Values estimated by a neural network for known or invented materials:

At the ML-r²SCAN+SOC level, tetragonal CuPICl3 (No. 119) shows a conduction spin splitting coefficient α of 0.092 eV Å.
At the ML-r²SCAN+SOC level, Sr3HgON2 (C2) shows a conduction spin splitting coefficient α of 0.116 eV Å.
According to ML-r²SCAN+SOC, orthorhombic Fe4RbBr11 (No. 51) has a conduction spin splitting coefficient α of 0.000 eV Å.
According to ML-r²SCAN+SOC, hexagonal Zn2Cs3H9 (No. 194) has a conduction spin splitting coefficient α of 0.000 eV Å.
At the ML-r²SCAN+SOC level, monoclinic LaCs2SbTe4 (No. 10) shows a conduction spin splitting coefficient α of 0.000 eV Å.
At the ML-r²SCAN+SOC level, Mg6Bi2PN (P-42m) shows a conduction spin splitting coefficient α of 0.141 eV Å.
At the ML-r²SCAN+SOC level, AcCoO3 (C2/m) shows a conduction spin splitting coefficient α of 0.000 eV Å.
At the ML-r²SCAN+SOC level, rhombohedral Al9TiLi7Ba7O26 (No. 146) shows a conduction spin splitting coefficient α of 0.067 eV Å.
At the ML-r²SCAN+SOC level, monoclinic YCa2LiSe4 (No. 10) shows a conduction spin splitting coefficient α of 0.000 eV Å.
At the ML-r²SCAN+SOC level, triclinic Hg3K2Ge2S8 (No. 2) shows a conduction spin splitting coefficient α of 0.000 eV Å.
According to ML-r²SCAN+SOC, triclinic Tl2GeS3 (No. 2) has a conduction spin splitting coefficient α of 0.000 eV Å.
According to ML-r²SCAN+SOC, orthorhombic C18H10FeSb6Pt (No. 58) has a conduction spin splitting coefficient α of 0.000 eV Å.
At the ML-r²SCAN+SOC level, monoclinic Ag6Mn3Mg2Ba3F22 (No. 5) shows a conduction spin splitting coefficient α of 0.045 eV Å.
At the ML-r²SCAN+SOC level, orthorhombic Cd2HgSrH8 (No. 47) shows a conduction spin splitting coefficient α of 0.000 eV Å.
According to ML-r²SCAN+SOC, orthorhombic RbBCl3 (No. 58) has a conduction spin splitting coefficient α of 0.000 eV Å.
According to ML-r²SCAN+SOC, orthorhombic PbAl6SrSeO12 (No. 44) has a conduction spin splitting coefficient α of 0.176 eV Å.
At the ML-r²SCAN+SOC level, C12H20N2OSi (P-1) shows a conduction spin splitting coefficient α of 0.000 eV Å.
At the ML-r²SCAN+SOC level, rhombohedral Rb2SrC2S6 (No. 166) shows a conduction spin splitting coefficient α of 0.000 eV Å.
According to ML-r²SCAN+SOC, Ga2Te3 (R-3) has a conduction spin splitting coefficient α of 0.000 eV Å.
According to ML-r²SCAN+SOC, rhombohedral Fr2GeO3 (No. 166) has a conduction spin splitting coefficient α of 0.000 eV Å.
According to ML-r²SCAN+SOC, monoclinic AuAg3Br6 (No. 14) has a conduction spin splitting coefficient α of 0.000 eV Å.
At the ML-r²SCAN+SOC level, rhombohedral BiRbBr3 (No. 148) shows a conduction spin splitting coefficient α of 0.000 eV Å.
According to ML-r²SCAN+SOC, YAcH6 (R-3m) has a conduction spin splitting coefficient α of 0.000 eV Å.
According to ML-r²SCAN+SOC, orthorhombic CdLa3Te4At3Se3 (No. 36) has a conduction spin splitting coefficient α of 0.295 eV Å.
According to ML-r²SCAN+SOC, Li2SrAsH (Cmcm) has a conduction spin splitting coefficient α of 0.000 eV Å.
At the ML-r²SCAN+SOC level, trigonal RbGeSbBr6 (No. 149) shows a conduction spin splitting coefficient α of 0.200 eV Å.
According to ML-r²SCAN+SOC, monoclinic CGeOCl2 (No. 12) has a conduction spin splitting coefficient α of 0.000 eV Å.
According to ML-r²SCAN+SOC, C12H5I5 (P-1) has a conduction spin splitting coefficient α of 0.000 eV Å.
At the ML-r²SCAN+SOC level, trigonal ordered K0.5Na0.5AgSe (No. 164) shows a conduction spin splitting coefficient α of 0.000 eV Å.
According to ML-r²SCAN+SOC, orthorhombic ordered MnGe0.5Sn0.5Cl3 (No. 25) has a conduction spin splitting coefficient α of 0.200 eV Å.
At the ML-r²SCAN+SOC level, monoclinic BPSe4 (No. 14) shows a conduction spin splitting coefficient α of 0.000 eV Å.
At the ML-r²SCAN+SOC level, trigonal IrTl2LiCl6 (No. 164) shows a conduction spin splitting coefficient α of 0.000 eV Å.